We used a machine-learned model to estimate what the named method would give for every value below; these are not calculations or measurements. Some random noise has been added.

The binding energy E$_{b}$ for neutral defects (positive if bound) obtained with ML-predicted HSE06 hybrid DFT for a complex of an antimony dopant on a zirconium site and a phosphorus dopant on an oxygen site in baddeleyite (zirconia) is 3.9 eV.
Our ML-predicted r2SCAN meta-GGA estimate of the segregation energy (negative when the best interface site is more stable than a site inside the semiconductor) for the Co interstitial located at the Si(001)/Y2In boundary (remark: an idealized interface) is -1.54 eV.
Checked the ML-predicted HSE06 hybrid DFT complex binding energy (energy released on pairing) for neutral pair from neutral constituents for the Se–Y complex (SeO–YGe) in tetragonal germania and got 0.29 eV.
The binding energy E_b for neutral pair from neutral constituents (positive = bound) that ML-predicted HSE06 hybrid DFT assigns to an Au substitutional neighboring a Cl interstitial defect in α-germanium is 0.5 eV.
ML-predicted HSE06 hybrid DFT puts the association energy (isolated defects minus complex) for neutral pair from neutral constituents for a pair made of a C dopant on a P site and Cu in an interstitial position in gallium monophosphide at about 2.1 eV.
For reference, the ML-predicted r2SCAN meta-GGA segregation energy (energy change on moving the dopant from inside the semiconductor to its most stable interface site) for the IrO2 (rutile type)/Si(110) heterointerface hosting substitutional Bi on the Si site (remark: an idealized interface) is -1.4 eV.
We report the ML-predicted HSE06 hybrid DFT binding energy (positive if they attract) (between neutral defects) for a pair made of Bi at a substitutional site and Ca at a substitutional site in α-germanium as 1.6 eV.
This section concerns a layer of Ir(001) on a substrate of ReO3(110) with O at a coverage of 0.38 ML sandwiched between them (remark: this method has passed no lab check, and failed one on pairs that react), whose work of separation in ML-predicted r2SCAN+rVV10 is 1.95 J/m^2.
Going by ML-predicted r2SCAN meta-GGA, the interface segregation energy for Al at a site normally held by Ge at the plane of contact between Zr3Au and Ge(001) (remark: an idealized interface) should be about -0.6 eV.
Based on ML-predicted HSE06 hybrid DFT, the binding energy (positive if they attract) (between neutral defects) for the zirconium-oxygen pair (Zr$_{\mathrm{In}}$–O$_{\mathrm{i}}$) in IGZO (P2/m, an ordered alloy) is estimated at 1.80 eV.
Property: binding energy of the added interstitial; system: a vacant site bordered by one B in substitutional positions in Si-I after capturing an interstitial N atom (remark: all defects neutral); ML-predicted HSE06 hybrid DFT value: 4.35 eV.
In this work, the binding energy (positive if they attract) (between neutral defects) for tungsten at an interstitial site paired with a substitutional ruthenium impurity at the nitrogen site ($\mathrm{W_{i}}$–$\mathrm{Ru_{N}}$) in orthorhombic N$_{2}$OSi$_{2}$ (Cmc2$_{1}$, orthorhombic) at the ML-predicted HSE06 hybrid DFT level is 3.5 eV.
In this work, the cumulative binding energy for the dopant-decorated vacancy Se3AsV in Ge (remark: all defects neutral) at the ML-predicted HSE06 hybrid DFT level is 7.9 eV.
Checked the ML-predicted HSE06 hybrid DFT interstitial trapping energy (energy before capture minus energy after, neutral charge states throughout) for the Nb_i defect attached to a vacancy decorated with one Te on adjacent substitutional sites in Ge and got 2.46 eV.
